Task: estimate the ML-HSE06 result for F on the O site in vanadium pentoxide (V2O5) [No. 59] (remark: further charges may be stable).
Answer: transition level ε(1+/0) measured from the VBM 2.3 eV

Q: What does ML-r2SCAN with HSE06 band edges give for O vacancy in Mg3Zn3Se2O12 [Ia-3d] (remark: further charges may be stable)?
A: The transition level ε(1+/0) measured from the VBM is 2.2 eV.